Estimates, from a fitted model

# ML-estimated energy gap [electron-volts]; ML-estimated Debye temperature [kelvin]; ML-estimated thermal conductivity [W/(m K)]
Ag$_{3}$LaSe$_{7}$ [Imm2, #44], 1.06 189 0.439
LiS$_{2}$Ta, 1.37 374 7.4
KNa$_{2}$P [Fm$\bar{3}$m, #225], 1.46 320 1.80
Ca$_{1.94}$Sr$_{0.06}$BN$_{2}$Cl, 4.43 390 4.29
Sr7Mo4O19, 3.70 350 1.92
KPbF0.22Cl2.78 [Pnma], 3.56 163 0.428
K$_{24}$Zr$_{3}$Sb$_{2}$CrAs$_{12}$, 0.87 190 0.80
Ca$_{0.92}$Ba$_{0.08}$H$_{4}$SO$_{6}$, 7.81 377 1.17
Sn$_{0.3}$Ge$_{0.7}$Se, 1.00 203 0.82
EuScTlTe$_{3}$ [Cmcm, #63], 0.87 160 0.77
Cs$_{0.08}$Tl$_{0.92}$Fe$_{2}$S$_{3}$, 0.76 203 2.57
K3Rb8Te6, 2.77 124 1.14
Zn$_{6}$S$_{5}$F$_{2}$, 2.89 320 2.77
HfFe$_{2}$Si, 0.46 497 15.4
Tb1.94Y0.06Se3, 1.72 238 1.13
Cs$_{2}$Li$_{0.5}$Na$_{0.5}$ScI$_{6}$, 3.04 123 0.438
Lu$_{0.47}$Tm$_{0.53}$TaO$_{4}$, 4.95 390 2.48
Li$_{2}$Ni$_{2}$Te$_{3}$, 0.28 203 5.3
V$_{4}$Ag$_{1.4}$Na$_{0.6}$O$_{11}$, 1.82 359 1.65
Li$_{0.99}$K$_{0.01}$SrAlF$_{6}$, 11.51 427 2.66
Mn(SiS$_{2}$)$_{2}$, 2.49 292 3.31
KSbS$_{0.08}$Se$_{1.92}$, 1.47 158 0.76
Ru$_{0.9}$Ir$_{0.1}$Se$_{2}$, 0.79 380 7.1
Pr$_{2}$VFeNiO$_{8}$, 1.63 430 2.18
Cs2V3As4O21 [P21/c], 2.21 325 1.96
CsTa3(IrO6)2, 1.46 317 2.94
S$_{0.1}$Se$_{0.9}$, 1.96 153 1.08
In$_{0.75}$Ga$_{0.25}$N, 1.29 432 31.9
EuTa$_{2}$Tl$_{2}$O$_{7}$ [I4/mmm, #139], 2.05 293 1.41
GeTe$_{0.05}$Se$_{0.95}$, 1.04 221 1.12
K0.96Na0.04Br, 7.12 170 2.43
AsGeRb3S4, 2.62 177 0.64